Machine-learning estimates, not calculations

{"formula": "m-HfO2", "case": "substitutional Ag on the Hf sublattice next to Si in place of one Hf atom", "xc": "estimated HSE06", "remark": "shallow levels aren't counted", "0/-1 thermodynamic level below the CBM [eV]": 4.77}
{"formula": "4H-SiC", "case": "B_Si-Co_i complex", "xc": "ML-estimated HSE06", "remark": "shallow levels aren't counted", "charge transition level (0/-1) below the conduction band minimum [eV]": 0.09}
{"formula": "argutite (GeO2)", "case": "Ca at a Ge site paired with a vacant Ge site", "xc": "ML-HSE06", "remark": "shallow levels aren't counted", "distance of the -4/-5 level below the conduction band [eV]": 0.95}
{"formula": "Hf0.5Zr0.5O2 in hafnia's polar orthorhombic form, with Hf and Zr in alternate (001) planes", "case": "nearest-neighbor pair of Si in place of one O atom and substitutional Li on the Zr sublattice", "xc": "ML-HSE06", "remark": "shallow levels aren't counted", "energy of the +5/+3 transition below the conduction band bottom [eV]": 4.15}